Within ML-r2SCAN+rVV10 with HSE06 band edges, Pmc21 AlGaN2(010) [wurtzite (10-10)] on I4/mmm Ba2ZrS4(001) is found to have a valence offset (film less substrate) of -0.18 eV.

a cubic SiC2N4(110)/perovskite LaLuO3(111) junction was studied in ML-r2SCAN+rVV10 with HSE06 band edges, where its valence offset (film less substrate) equals -0.49 eV.